Estimates, from a fitted model

Columns: ML-estimated high-frequency dielectric constant; ML-estimated band gap [electron volts]; ML-estimated volume per atom [Å³/atom]
ZrBr₂.₁₅₂₅I₀.₇₁₇₅ 7.2 0.93 32.4
SbP 24 0.82 23.9
orthorhombic CsMnS₄ (No. 62) 4.3 2.00 28.8
SrZnGaF₇ 2.1 7.79 12.99
Ba₅Na₂W₃O₁₅ 4.1 3.74 14.49
KNiO3 (P21/c) 4.6 1.10 14.30
TbCa₀.₀₁Sc₀.₉₉O₃ 4.2 5.68 12.41
La4Nb2O11 4.3 4.03 14.98
Ce₀.₈₈Gd₀.₁₂O₁.₈₅ 5.4 3.23 13.63
TeGd₆S₁₁ 7.9 2.04 22.3
La₂FeRhO₆ 6.2 1.21 12.27
Al₀.₄₁Sn₀.₀₃Y₀.₀₈₉₆Ga₀.₄₇₀₄N 4.8 3.76 11.69
monoclinic Ga₁.₃In₀.₇S₃ (No. 9) 5.3 2.95 22.7
ZnBr 4.2 3.55 27.4
LiNbSiO₅ 3.7 4.42 11.57
Y2Na5F11 1.9 9.99 13.64
Al₀.₁₂Ga₀.₃₈In₀.₅P₀.₁As₀.₉ 11 1.12 24.9
LaMnS₃ 9 1.23 21.1
RbAs3 6.7 1.44 32.9
Hf₂SiS₆ 6.5 2.15 22.1
SrMg₂AlN₃ 4.6 3.33 13.14